ML estimates for materials that may not exist (not simulated directly).

With ML-r2SCAN+D3, we obtain for amorphous Ga21Si12Se57Te10 (remark: a learned potential made the glass) a formation energy of -0.4 eV/atom.

With ML-r2SCAN+D3, we obtain for amorphous Ge22Si5Te73 (remark: a learned potential made the glass) a formation energy of 0.1 eV/atom.

Calculations on amorphous Si0.82Mg0.18O1.149N0.447 with ML-r2SCAN meta-GGA (remark: a learned potential made the glass) yield a formation energy of -2.3 eV/atom.

With ML-r2SCAN meta-GGA, we obtain for amorphous Si90Sc10 oxide (remark: a learned potential made the glass) a formation energy of -3.0 eV/atom.